A fitted model's guesses for known or invented materials:

## Sc2SiO5 [Cmcm]
ML-r²SCAN+U results
bulk modulus B: 172 GPa